Fm-3m ScSb(100) on Ibam SiS2(010) / ML-r2SCAN+rVV10 with HSE06 band edges (remark: this method failed a lab check) / ΦBn 0.85 eV
ML MoSSe (S side down)/Ir(110) interface / ML-r2SCAN+rVV10 with HSE06 band edges (remark: this method failed a lab check) / ΦBn 0.74 eV
InAs(110) contacted by Sb / ML-DFT-r2SCAN / specific interfacial energy 0.50 J/m^2
BaTi5Al4Cu2Sn3 (P2/c) / ML-DFT-r2SCAN / estimated band gap 0.00 eV
hexagonal SrO (strontium monoxide) (No. 194), oxygen monovacancy / ML-DFT-HSE06 (remark: further charges may be stable) / (0/+1) charge transition level above the VBM 3.57 eV
Sn3IrO8 (P1) / ML-r2SCAN+rVV10 / bulk elastic modulus 218 GPa
monoclinic AlOs2Th2 (No. 7) / ML-DFT-r2SCAN / bulk elastic modulus 124 GPa
AlP/Al0.375Ga0.625As, pseudomorphic on GaP(001) / ML-HSE06 + SOC (remark: this method failed a lab check) / hole barrier from AlP into Al0.375Ga0.625As -1.11 eV
orthorhombic GaMnSiP5 (120) (No. 58) / ML-DFT-r2SCAN / VBM depth below vacuum 5.11 eV
tetragonal RhMn (No. 123) / ML-DFT-PBEsol / resistivity ρ at 300 K 12.2 uOhm cm
ML ZrS2/PtTe interface / ML-r2SCAN+rVV10 with HSE06 band edges (remark: this method failed a lab check) / ΦBn 0.29 eV
rhombohedral AlF3(11-20)/rhombohedral Al2O3(01-12) interface, coincidence cell 3 / ML-r2SCAN+rVV10 with HSE06 band edges / hole barrier from AlF3 into Al2O3 -2.82 eV
non-crystalline Te0.68Sb0.27S0.05 / ML-r2SCAN with HSE06's shift (remark: a learned potential made the glass; this method failed a lab check) / estimated Tauc gap 0.55 eV
SrEu2O4 (Pnma) / ML-DFT-r2SCAN / ε_inf 4.40
hexagonal GaBa9SbN6 (No. 193) / ML-DFT-r2SCAN / bulk elastic modulus 40.4 GPa
monoclinic Pt10AgCu3YSr (No. 6) / ML-DFT-r2SCAN / Drude plasma frequency 3.61 eV
non-crystalline Ge0.71Al0.29O1.86 / ML-r2SCAN+rVV10 (remark: a learned potential made the glass) / E-modulus 64 GPa
hexagonal OsNd6Te2 (No. 189) / ML-DFT-r2SCAN / Drude plasma frequency 1.94 eV
monoclinic In6Se7 (No. 11), arsenic on the selenium site / ML-r2SCAN+rVV10 with HSE06 band edges (remark: further charges may be stable) / (−1/0) charge transition level above the VBM 0.00 eV
orthorhombic Sr2P2Se7 (010) (No. 62) / ML-r2SCAN+rVV10 / VBM depth below vacuum 5.60 eV
Cu (copper), isolated Ir impurity / ML-DFT-r2SCAN / solution energy relative to the elemental solute 0.34 eV
stack with a mixed oxide of strontium (75%) and yttrium (25%) between amorphous SiO2 and amorphous HfO2 / ML-DFT-r2SCAN (remark: a learned potential made the glass; this method failed a lab check; the HfO2 is largely crystalline) / ΔVT -1.012 V
non-crystalline La0.33Hf0.32Al0.2Ti0.15O1.74 / ML-r2SCAN+rVV10 (remark: a learned potential made the glass) / formation energy -3.61 eV atom⁻¹
non-crystalline Ge0.53Se0.31Te0.16 / ML-r2SCAN with HSE06's shift (remark: a learned potential made the glass; this method failed a lab check) / estimated Tauc gap 0.53 eV
monoclinic InRb3Te3 (No. 12) / ML-r2SCAN and r2SCAN+rVV10 / static dielectric constant ε0 7.5
tetragonal CaSr2C3O9 (111) (No. 123) / ML-DFT-r2SCAN / VBM depth below vacuum 5.75 eV
triclinic Cr2MnRbO8 (No. 2) / ML-r2SCAN+U / E_f -1.85 eV atom⁻¹
SrPt3Al (I4mm) / ML-DFT-r2SCAN / E_f -0.93 eV atom⁻¹
Sc0.9Y0.1O0.91N0.39/Si / ML-r2SCAN with hybrid band edges (remark: a learned potential made the glass; this method failed a lab check) / ΔEc (Sc0.9Y0.1O0.91N0.39 minus Si) 1.16 eV
orthorhombic RbSe4 (No. 57) / ML-DFT-HSE06 / estimated band gap 1.51 eV
cubic Nb4ScZr (No. 227) / ML-DFT-r2SCAN / resistivity ρ at 300 K 89 uOhm cm
hexagonal InN(11-20) covered by cubic LaAlO3(110) / ML-r2SCAN+rVV10 (remark: this method failed a lab check) / work of interfacial separation 1.37 J/m^2